Values estimated by a neural network for possibly hypothetical materials:

When IOF (P2$_1$2$_1$2$_1$) is calculated with ML-hybrid DFT (HSE06), the predicted VBM–CBM gap is 2.64 eV. We ran ML-DFT (r2SCAN) on amorphous Mo oxynitride with 37% N (remark: a learned potential made the glass) and found that its DC dielectric constant is 20.9. We ran ML-HSE06 with spin–orbit coupling on the interface of In$_{0.0625}$Al$_{0.0625}$Ga$_{0.875}$As$_{0.625}$P$_{0.3125}$Sb$_{0.0625}$ with GaP$_{0.1875}$As$_{0.8125}$, (001) orientation, at the in-plane lattice constant of In$_{0.25}$Ga$_{0.75}$As (remark: this method failed a lab check) and found that its valence band offset of In$_{0.0625}$Al$_{0.0625}$Ga$_{0.875}$As$_{0.625}$P$_{0.3125}$Sb$_{0.0625}$ with respect to GaAs$_{0.8125}$P$_{0.1875}$ is -0.01 eV. When the Zr$_3$Ga$_2$/4H-SiC(0001) metal-semiconductor junction is calculated with ML-r2SCAN with HSE06 band edges (remark: this method failed a lab check), the Schottky barrier height for electrons is 0.91 eV. We ran ML-DFT (r2SCAN) on Hf-Mo amorphous alloy (13 at.% Mo, balance Hf) (remark: a learned potential made the glass) and found that its E$_{form}$ is 0.13 eV per atom. We ran ML-DFT (r2SCAN) on Cu$_2$VO$_5$H (P2$_1$2$_1$2$_1$) and found that its ion-clamped dielectric constant (r²SCAN) is 4.86. We ran ML-DFT (r2SCAN) on the (100) surface of MoN2 (Fd-3m) (from the bulk band edges) and found that its ionization potential (IP) is 5.84 eV. When amorphous Si88Ta12 oxynitride with 12% N is calculated with ML-DFT (r2SCAN) (remark: a learned potential made the glass), the E$_{form}$ is -2.63 eV per atom. When the (101) surface of DyCo2Si2 (I4/mmm) is calculated with ML-DFT (r2SCAN), the E$_{vac}$ − E$_F$ is 3.70 eV. We ran ML-HSE06 with spin–orbit coupling on the interface of InAs with In$_{0.75}$Al$_{0.25}$As$_{0.5}$P$_{0.5}$, (001) orientation, at the in-plane lattice constant of GaAs (remark: this method failed a lab check) and found that its valence band offset of InAs with respect to In$_{0.75}$Al$_{0.25}$As$_{0.5}$P$_{0.5}$ is 0.50 eV. When Mo$_3$Cs$_7$O$_{13}$ (P-1) is calculated with ML-DFT (r2SCAN), the predicted VBM–CBM gap is 1.62 eV. When substitutional B in carbon (Fd-3m) is calculated with ML-DFT (r2SCAN) (remark: further charges may be stable), the (0/-1) thermodynamic transition level above the valence band edge is 0.57 eV. When La$_2$PbSe$_4$(102) (I-42d) is calculated with ML-r2SCAN+rVV10, the ionization potential (IP) is 5.05 eV. When the TaAl$_3$/InAlP$_2$(110) metal-semiconductor junction is calculated with ML-r2SCAN with HSE06 band edges (remark: this method failed a lab check), the Schottky barrier height for electrons is 0.86 eV. We ran an ML model of a dielectric-dependent hybrid with spin–orbit coupling on the interface of β-Ga$_{1.25}$Al$_{0.75}$O$_3$ with β-Al$_{1.5}$In$_{0.25}$Ga$_{0.25}$O$_3$, (010) orientation, at the in-plane lattice constant of β-In$_{0.5}$Ga$_{1.5}$O$_3$ (remark: this method failed a lab check) and found that its valence band offset of β-Al$_{0.75}$Ga$_{1.25}$O$_3$ with respect to β-Al$_{1.5}$In$_{0.25}$Ga$_{0.25}$O$_3$ is 0.25 eV. When Sn hopping between interstitial positions in SnGeO$_3$ (R-3) (ion charge: 3, path: the easiest) is calculated with ML-r2SCAN on a learned potential's paths, the E$_m$ is 0.86 eV. When a Sn vacancy in SnGaSrH (P3m1) is calculated with ML-DD-RSH-CAM (remark: further charges may be stable), the (0/-1) thermodynamic transition level above the valence band edge is 0.40 eV. When AgIrCoTi (F-43m) is calculated with ML-DFT (r2SCAN), the bulk modulus B$_0$ is 181 GPa. When CdMnTeO6 (P-31c) is calculated with ML-DFT (r2SCAN), the CBM effective mass is 2.66 m0. We ran ML-DFT (r2SCAN) on Fe$_2$Cu$_3$O (P4$_1$32) and found that its plasma frequency is 1.87 eV. When AlSi(100) (F-43m) is calculated with ML-RPBE, the E$_{ads}$(H) from RPBE is -0.32 eV. When a Be antisite on the As site in SnBe$_5$GeAs$_{13}$ (P-1) is calculated with ML-r2SCAN with HSE06 band edges (remark: further charges may be stable), the (0/-1) thermodynamic transition level above the valence band edge is 0.19 eV. We ran ML-DFT (r2SCAN) on ReSmK$_2$N$_4$ (P2$_1$/m) and found that its modulus of rigidity is 27.9 GPa. We ran ML-hybrid DFT (HSE06) on RhScCdO$_4$ (Imma) and found that its electronic part of the relative permittivity (ε$_{el}$) is 4.76. We ran ML-r2SCAN+rVV10 on ZnIrMg$_2$ (Fm-3m) and found that its predicted VBM–CBM gap is 0.00 eV. We ran ML-DFT (r2SCAN) on Zn$_2$Ir$_4$AgSi (R-3m) and found that its plasma frequency is 6.50 eV. We ran ML-DFT (r2SCAN) on the Pd$_5$In$_3$/InAlAs$_2$(110) metal-semiconductor junction and found that its interfacial energy is 0.70 J/m^2. When Bi$_5$Sn$_4$Ba$_2$ (C2/m) is calculated with ML-r2SCAN+rVV10, the ΔE$_f$ is -0.34 eV per atom. When O vacancy in Li2YNpO6 (R-3) is calculated with ML-hybrid DFT (HSE06) (remark: further charges may be stable), the (+1/0) thermodynamic transition level above the valence band edge is 2.57 eV. We ran an ML model of a dielectric-dependent hybrid with spin–orbit coupling on the interface of β-Al$_{0.25}$In$_{0.25}$Ga$_{1.5}$O$_3$ with β-Ga$_{0.75}$Al$_{1.25}$O$_3$, (010) orientation, at the in-plane lattice constant of β-Al$_{0.5}$Ga$_{1.5}$O$_3$ (remark: this method failed a lab check) and found that its conduction band offset of β-Al$_{1.25}$Ga$_{0.75}$O$_3$ with respect to β-Al$_{0.25}$In$_{0.25}$Ga$_{1.5}$O$_3$ is 1.37 eV. When an isolated Te solute atom in lanthanum (Fm-3m) is calculated with ML-DFT (r2SCAN), the heat of solution ΔH$_{sol}$ from the pure element is -2.49 eV. When KIr2Sb2 (I4/mmm) is calculated with ML-r2SCAN+rVV10, the modulus of rigidity is 30.9 GPa.